Calculated results with some random noise added

rhombohedral TaLiO3 [R3c], boron hopping between interstitial positions, +3 charge state by approximate DFT-r2SCAN => energy barrier for migration along [1 2 -1] 0.93 eV
ordered crystalline ZnGaInO4 [P2/m], bromine hopping between interstitial positions, +1 charge state by approximate DFT-r2SCAN => energy barrier for migration along [0 1 0] 1.63 eV
hafnon (HfSiO4), complex formed by fluorine incorporated on the oxygen sublattice and a hydrogen interstitial by approximate DFT-HSE06 (remark: the host may rearrange around F_O–H_i(-2); some electrons of F_O–H_i(-4) may be the host's own) => (-2/-4) CTL above the VBM 6.91 eV
zinc-blende GaP [F-43m], vacancy of Ga next to interstitial H by approximate DFT-HSE06 (remark: v_Ga can rearrange into a lower defect) => pairing energy (V(Ga) (q = -3) + H(i) (q = +1) ⇌ (V(Ga)-H(i)) (q = -2), isolated defects minus complex) 2.64 eV